compound & space group & method & maximum shear piezoelectric charge constant [pC/N] \\
\hline
tetragonal Sb$_2$O(SeO$_4$)$_2$ & P4$_1$2$_1$2, No. 92 & ML-r²SCAN & 7 \\
orthorhombic MgVGa$_2$O$_6$ & Pna2$_1$, No. 33 & ML-r²SCAN+U and HSE06 & 7 \\